Inset: PtWF6 [R-3]; ML-estimated elastic constant c33 = 21 GPa.
Inset: Sr4BeGe3F22; ML-estimated elastic constant c33 = 90 GPa.